Estimates for ideal, clean interfaces

ML-r²SCAN+rVV10 gives Cmc2₁ Ge₂ON₂(100) covered by Fm3̄m Ag(111) (remark: this method failed a lab check: work of separation) a separation work of 2.1 J m-2.
ML-r²SCAN+rVV10 gives Pbca ZnAs(010) covered by Pnma Ir₃Si₄(100) (remark: this method failed a lab check: work of separation) a separation work of 1.87 J m-2.
ML-r²SCAN+rVV10 gives Pmc2₁ ScAlN₂(010) [wurtzite (10-10)] covered by I4/mmm Ca₄Sb₂O(001) a separation work of 1.01 J m-2.
ML-r²SCAN+rVV10 predicts that Fd3̄m MgRh₂O₄(100) covered by P6₃/mmc MnSb(101̄0) (remark: this method failed a lab check: work of separation) has a separation work of 2.98 J m-2.
ML-r²SCAN+rVV10 gives P6/mmm ThNi2(10-11) on Fm-3m NaCl(110) (remark: this method failed a lab check: work of separation) a separation work of 0.66 J m-2.
ML-r²SCAN+rVV10 predicts that Cmcm ZrSi2(010) on C2/c Cu6Sn5(001) has a separation work of 2.56 J m-2.
ML-r²SCAN+rVV10 gives P4/nmm LiOH(001) on P63/mmc MoSe2(0001) a separation work of 0.21 J m-2.
ML-r²SCAN+rVV10 gives R3̄m CsICl₂(011̄2) covered by F4̄3m AlP(110) a separation work of 0.85 J m-2.
ML-r²SCAN+rVV10 predicts that Na(110) on C-ended Ti3AlC(111) (antiperovskite structure) (remark: this method has passed no lab check, and failed one on pairs that react) has an ideal work of separation (W_sep) of 1.48 J m-2.
ML-r²SCAN+rVV10 predicts that C2/c SnNb₂O₆(100) covered by Fdd2 PtF₄(100) has a separation work of 1.3 J m-2.
ML-r²SCAN+rVV10 gives Fm3̄m Rb₂SnCl₆(111) covered by I4₁/amd YPO₄(100) a separation work of 0.57 J m-2.
ML-r²SCAN+rVV10 predicts that Fm3̄m Au(111) covered by Fm3̄m Rh(110) has a separation work of 3.1 J m-2.